These calculated values have been blurred a little, so none is exact.

Evaluating the segregation free energy at grain boundaries (ΔF$_{seg}$) for N-doped hcp-Co at 700 K with approximate DFT (r2SCAN) gives about -0.52 eV.
With the approximate r2SCAN (VASP, unrelaxed) functional, the segregation energy E$_{seg}$ from the bulk for substitutional P on Si site 3 (4 Si neighbours) in plane 5 of the a-Ti$_{0.50}$(Si,Ge)0.50/Si$_{0.5}$Ge$_{0.5}$ interface (wide sample 4) works out to -0.42 eV.
For Mo$_{5}$Si$_{3}$/Si (111), with Ca segregated at the interface (remark: this method failed its lab check), approximate r2SCAN with HSE06 band edges gives the n-SBH as about 0.27 eV.
Here the valence band lineup (CdS measured from ScAlN$_{2}$) for a film of cubic CdS (110) on ScAlN$_{2}$ (010) [wurtzite (10-10)] is given by approximate r2SCAN+rVV10 with HSE06 band edges as about -0.45 eV.
If you need the (2-/0) transition level above the valence band for tungsten incorporated on the hafnium sublattice next to tin incorporated on the hafnium sublattice in m-HfO$_{2}$, approximate DFT (r2SCAN) gives about 3.10 eV.
System: boron hopping between interstitial positions in Co (#194, hcp); functional: approximate DFT (r2SCAN); upper limit on E$_{mig}$ for 3D diffusion: about 1.81 eV.
Q: What is the approximate r2SCAN with HSE06 band edges n-SBH for Hf$_{2}$Si/Si (111), with As segregated at the interface (remark: this method failed its lab check)? A: about 0.49 eV.
For yttrium incorporated on the hafnium sublattice next to calcium incorporated on the hafnium sublattice in m-HfO$_{2}$ (remark: the host may rearrange around Ca_Hf–Y_Hf(0); the host may rearrange around Ca_Hf(0)), we find the approximate hybrid DFT (HSE06) binding energy E$_{b}$ for neutral defects (> 0 is attractive) to be about 0.47 eV.
The valence band lineup (Y$_{2}$Ge$_{2}$O$_{7}$ measured from Ag$_{2}$O) obtained with approximate r2SCAN+rVV10 with HSE06 band edges for P43212 Y2Ge2O7(001) on Pn-3m Ag2O(100) is about -3.22 eV.
For a system consisting of a film of La$_{2}$Zr$_{2}$O$_{7}$ (110) on ZnSe (110), the approximate r2SCAN+rVV10 with HSE06 band edges conduction band lineup (La$_{2}$Zr$_{2}$O$_{7}$ measured from ZnSe) is about 1.64 eV.
[approximate r2SCAN+rVV10 with HSE06 band edges] The p-SBH for TaTe$_{2}$ (20$\bar{1}$) on top of PbSe (110) (remark: this method failed a lab check: a barrier's change between two metals on one substrate) is 0.0 eV.
Result for a Σ5(310) iridium grain boundary with silicon occupying interstitial position 1, approximate r2SCAN (Ansatz, on a learned potential's structure, grain ang: 15, mesh ang: 32, relaxed ang: 10) level, ΔE$_{seg}$ per defect: -0.92 eV.
Result for the In$_{0.375}$Al$_{0.625}$As$_{0.625}$P$_{0.375}$/Ga$_{0.4375}$Al$_{0.5625}$As heterojunction on GaAs(001), approximate HSE06 with spin–orbit coupling level, valence band lineup (In$_{0.375}$Al$_{0.625}$As$_{0.625}$P$_{0.375}$ measured from Al$_{0.5625}$Ga$_{0.4375}$As): about -0.1 eV.
For In (101) on rutile-type MgF$_{2}$ (110), the n-SBH expected from approximate r2SCAN+rVV10 with HSE06 band edges is 2.19 eV.
